Estimates from a network trained on simulations for possibly hypothetical materials

ML-DFT (r2SCAN) run on Sc6CoPd in Pm-3 finished: cohesive energy = 4.38 eV/atom
ML-DFT (r2SCAN) run on Sr2Mg15In2 in No. 166 finished: cohesive energy = 1.91 eV/atom